{"compound": "C16F10Au4", "space_group": "P21/c, #14", "method": "ML-hybrid DFT (HSE06)", "predicted band gap [eV]": 2.37}
{"compound": "ScBeSn3AsO11", "space_group": "C2/c", "method": "ML-hybrid DFT (HSE06)", "predicted band gap [eV]": 3.80}
{"compound": "LiScAs2O7", "space_group": "C2, #5", "method": "ML-hybrid DFT (HSE06)", "predicted band gap [eV]": 6.00}
{"compound": "HfTiMnNiSi2", "space_group": "P31m", "method": "ML-hybrid DFT (HSE06)", "predicted band gap [eV]": 0.00}
{"compound": "Mg8Cd23SnSe32", "space_group": "P-42m, #111", "method": "ML-HSEsol", "predicted band gap [eV]": 0.97}
{"compound": "Ag2Ge4O9", "space_group": "C2/m, #12", "method": "an ML model of an optimally tuned hybrid with spin-orbit coupling", "predicted band gap [eV]": 3.52}
{"compound": "CuYF6", "space_group": "I-42m, #121", "method": "ML-hybrid DFT (HSE06)", "predicted band gap [eV]": 3.66}
{"compound": "Mg2InNbN4", "space_group": "Pmn21, #31", "method": "ML-hybrid DFT (HSE06)", "predicted band gap [eV]": 3.74}
{"compound": "Nb4GaAg6At3Au6S16", "space_group": "R3m, #160", "method": "ML-hybrid DFT (HSE06)", "predicted band gap [eV]": 1.81}
{"compound": "Rh4IrAl5", "space_group": "P4/mmm, #123", "method": "ML-hybrid DFT (HSE06)", "predicted band gap [eV]": 0.00}
{"compound": "Cu7HfW3O16(CO4)", "space_group": "P1", "method": "ML-hybrid DFT (HSE06)", "predicted band gap [eV]": 3.16}
{"compound": "NaLi2YRu2", "space_group": "P-3m1", "method": "ML-hybrid DFT (HSE06)", "predicted band gap [eV]": 0.00}
{"compound": "KFe(SeO3)2", "space_group": "I-42d, #122", "method": "ML-hybrid DFT (HSE06)", "predicted band gap [eV]": 3.74}
{"compound": "GaDyTe4", "space_group": "P4/nbm, #125", "method": "ML-hybrid DFT (HSE06)", "remark": "4f levels left out", "predicted band gap [eV]": 0.52}
{"compound": "RbBeAs", "space_group": "P4/nmm, #129", "method": "ML-hybrid DFT (HSE06)", "predicted band gap [eV]": 1.70}
{"compound": "NaScHf2S6", "space_group": "P4/n, #85", "method": "ML-hybrid DFT (HSE06)", "predicted band gap [eV]": 2.23}